Estimates for ideal, clean interfaces

Within surrogate r2SCAN+rVV10, a film of cubic ScPt (110) on cubic PbSe (100) (remark: this method failed a lab check: work of separation) is found to have a work of separation of 1.42 J/m².
Within surrogate r2SCAN+rVV10, a film of rock-salt TbAs (100) on trigonal CaMg2N2 (0001) (remark: this method failed a lab check: work of separation) is found to have a work of separation of 0.86 J/m².
a film of cubic TiW (111) [bcc (111)] on rock-salt NdSb (100) was studied in surrogate r2SCAN+rVV10, where its work of separation equals 2.41 J/m².
R-3m Bi(0001) on P-62m TaN(10-10) was studied in surrogate r2SCAN+rVV10, where its work of separation equals 1.57 J/m².
Y2Si2O7 (111) with an Ag (001) overlayer was studied in surrogate r2SCAN+rVV10 (remark: this method failed a lab check: a work of adhesion's change between two substrates), where its work of separation equals 0.67 J/m².
Within surrogate r2SCAN+rVV10, a film of hexagonal Sc2O2S (0001) on orthorhombic PdSe2 (001) is found to have a work of separation of 0.35 J/m².
Within surrogate r2SCAN+rVV10, VC (110) with a Ru (0001) overlayer (remark: this method has passed no lab check, and failed one on pairs that react) is found to have a work of separation of 5.34 J/m².
Within surrogate r2SCAN+rVV10, a film of fcc Pb (111) on rhombohedral TlBiTe2 (0001) (remark: this method failed a lab check: work of separation) is found to have a work of separation of 0.41 J/m².
Ni2Si (210) with a Ca (001) overlayer was studied in surrogate r2SCAN+rVV10 (remark: this method has passed no lab check, and failed one on pairs that react), where its work of separation equals 2.31 J/m².
Within surrogate r2SCAN+rVV10, a film of trigonal MgI2 (0001) on cubic BaZrO3 (110) is found to have a work of separation of 0.27 J/m².
a film of cubic CdS (100) on cubic KMgF3 (100) was studied in surrogate r2SCAN+rVV10, where its work of separation equals 0.65 J/m².
a film of hexagonal Si3N4 (0001) on ε-GaSe (0001) was studied in surrogate r2SCAN+rVV10, where its work of separation equals 0.44 J/m².